Estimates, from a fitted model

For each compound: ML-estimated band gap [eV]; ML-estimated formation enthalpy [eV per atom]; ML-estimated highest optical phonon frequency [cm-1]; ML-estimated bulk modulus [GPa]; ML-estimated average volume per atom [Å^3]
Ga₂FeTe₄ [Fd3̄m]: 0.83 -0.38 240 33.8 28.6
PbBiO₂(NO₃): 3.21 -0.85 1261 39.1 15.33
Cs₃Sb₁.₂Bi₀.₈Cl₉: 2.81 -1.59 312 15.0 33.5
In₀.₃₇Ga₀.₆₃As: 0.92 -0.36 262 68 24.5
NdIn₂.₂₅Ga₀.₇₅S₆: 1.84 -1.21 373 63 22.3
NdMn₀.₄Ni₀.₆O₃: 1.44 -2.76 643 168 11.35
Ba2NiMo0.03W0.97O6: 3.08 -2.62 825 147 13.08
BaTe0.97S0.03: 3.23 -2.03 115 33.3 41.9